| Crystal | Theory | Remark | WF_eff [eV] |
|---|---|---|---|
| crystalline NbTaC<sub>2</sub>–a-ZrO<sub>2</sub> interface, with 2 O/nm² at the interface | ML-r²SCAN | a learned potential made the glass; this method failed a lab check | 4.58 |
| Ca3Ir on amorphous ZrO2 with 2 O/nm² between them | ML-r²SCAN | a learned potential made the glass; this method failed a lab check | 3.52 |
| LaRh–a-Al<sub>2</sub>O<sub>3</sub> interface | ML-r²SCAN | a learned potential made the glass; this method failed a lab check | 3.40 |
| Ti<sub>3</sub>Al–a-ZrO<sub>2</sub> interface | ML-r²SCAN | a learned potential made the glass; this method failed a lab check | 3.76 |
| Tc<sub>3</sub>Ni–a-HfO<sub>2</sub> interface, with 7 O/nm² at the interface | ML-r²SCAN | a learned potential made the glass; this method failed a lab check | 5.02 |
| largely disordered Tl3Ni on amorphous HfSiO4 with 4.5 O/nm² between them | ML-r²SCAN | a learned potential made the glass; this method failed a lab check | 4.86 |
| Ba<sub>3</sub>Pt–a-HfO<sub>2</sub> interface | ML-r²SCAN | a learned potential made the glass; this method failed a lab check | 3.24 |
| Sr<sub>3</sub>W–a-Al<sub>2</sub>O<sub>3</sub> interface, with 7 O/nm² at the interface | ML-r²SCAN | a learned potential made the glass; this method failed a lab check | 3.17 |
| largely disordered La<sub>3</sub>Ru–a-Al<sub>2</sub>O<sub>3</sub> interface, with 4.5 O/nm² at the interface | ML-r²SCAN | a learned potential made the glass; this method failed a lab check | 3.02 |
| TiCu on amorphous HfO2 | ML-r²SCAN | a learned potential made the glass; this method failed a lab check | 3.67 |
| crystalline V<sub>3</sub>ScN<sub>4</sub>–a-HfO<sub>2</sub> interface | ML-r²SCAN | a learned potential made the glass; this method failed a lab check | 3.89 |
| HfTa on amorphous HfO2 with 2 O/nm² between them | ML-r²SCAN | a learned potential made the glass; this method failed a lab check | 3.61 |